Estimated by a model fitted to DFT

At the ML-estimated r2SCAN+rVV10 level, a tetragonal Ba2PbO4(112)/orthorhombic GeSe(100) junction shows a work of interfacial separation of 1.01 J/m².

According to ML-estimated r2SCAN+rVV10, a hexagonal WS2(0001)/cubic FeSi(100) junction has a work of interfacial separation of 0.85 J/m².